Estimated by a model fitted to DFT

[ML-estimated r2SCAN+rVV10] Sn(110) on top of LaAsTe(101) (remark: this method failed a lab check: work of separation): interfacial work of separation = 0.9 J/m^2
[ML-estimated r2SCAN+rVV10] ThTe(110) on top of Nb3S4(10-10): interfacial work of separation = 1.7 J/m^2
[ML-estimated r2SCAN+rVV10] Cr(110)/YPO4(100) (zircon structure) interface (remark: this method failed a lab check: a work of adhesion's change between two substrates): interfacial work of separation = 1.2 J/m^2
[ML-estimated r2SCAN+rVV10] I4/mcm Mo2B(001) on R3m BaTiO3(11-20) (remark: this method failed a lab check: work of separation): interfacial work of separation = 1.9 J/m^2
[ML-estimated r2SCAN+rVV10] Ni3Ge(111) on top of Ba3Nb2O8(0001) (remark: this method failed a lab check: work of separation): interfacial work of separation = 0.5 J/m^2
[ML-estimated r2SCAN+rVV10] C2/m Ni3Sn4(001) on Pm-3m ErMg(100): interfacial work of separation = 2.8 J/m^2
[ML-estimated r2SCAN+rVV10] Ag(110) on top of AgBr(110) (remark: this method failed a lab check: work of separation): interfacial work of separation = 1.4 J/m^2
[ML-estimated r2SCAN+rVV10] BaNb7O9(001) on top of LiPb(11-20): interfacial work of separation = 1 J/m^2
[ML-estimated r2SCAN+rVV10] YMg(100) on top of 1T'-MoTe2(001): interfacial work of separation = 1.7 J/m^2
[ML-estimated r2SCAN+rVV10] YZn(111) on top of bcc W(111): interfacial work of separation = 3.6 J/m^2
[ML-estimated r2SCAN+rVV10] PdCoO2(0001) on top of Gd2BiO2(101): interfacial work of separation = 3.8 J/m^2
[ML-estimated r2SCAN+rVV10] TaSi2(10-10) on top of BaS(100) (remark: this method failed a lab check: work of separation): interfacial work of separation = 1.1 J/m^2
[ML-estimated r2SCAN+rVV10] Pm-3m Pd3Sn(111) on Fd-3m MgCu2(111): interfacial work of separation = 3.1 J/m^2
[ML-estimated r2SCAN+rVV10] Pt(110) on top of CuInS2(101) (remark: this method failed a lab check: work of separation): interfacial work of separation = 2.2 J/m^2
[ML-estimated r2SCAN+rVV10] WC(10-10) on top of Co2MnGe(111): interfacial work of separation = 4.8 J/m^2
[ML-estimated r2SCAN+rVV10] Ta2N(10-10) on top of Mo3Te4(10-11): interfacial work of separation = 2.3 J/m^2
[ML-estimated r2SCAN+rVV10] TaRu(101) on top of TbZn(110): interfacial work of separation = 3.3 J/m^2
[ML-estimated r2SCAN+rVV10] CoAl(110)/ScN(001) (rock salt structure) interface (remark: this method failed its lab check): interfacial work of separation = 1.7 J/m^2
[ML-estimated r2SCAN+rVV10] Cs(110) on top of AlTi4N3(0001): interfacial work of separation = 0.9 J/m^2
[ML-estimated r2SCAN+rVV10] P63/m Ti3Se4(10-10) on C2/m Ta2Te3(20-1): interfacial work of separation = 0.9 J/m^2
[ML-estimated r2SCAN+rVV10] Ti2N(110) on top of MgBe2N2(10-11) (remark: this method failed a lab check: work of separation): interfacial work of separation = 1.2 J/m^2
[ML-estimated r2SCAN+rVV10] Cmcm Nb2B3(010) on C2/m MgMoO4(110) (remark: this method failed a lab check: work of separation): interfacial work of separation = 1.8 J/m^2
[ML-estimated r2SCAN+rVV10] Ho(10-10) on top of NdCd(111): interfacial work of separation = 2.3 J/m^2
[ML-estimated r2SCAN+rVV10] ZrRh3(100) on top of Pt(110): interfacial work of separation = 5 J/m^2